A fitted model's guesses for known or invented materials (not calculations):

Formula; Space group; Method; Result
BaRhSb2; Cmcm; ML-r2SCAN+rVV10; elastic constant (C12) 46 GPa
hexagonal Ti4N2SbGa; No. 187; ML-DFT-r2SCAN; Poisson ratio 0.289